formula, space group, theory, intensity reflection coefficient at 633 nm [%]
Ba₂Ni₂Sn, #15, ML-r²SCAN, 50.8